Ta2O5-doped SiO2 glass (18.3 mol% Ta2O5); an ML model of a learned potential; density 3.67 g/cm3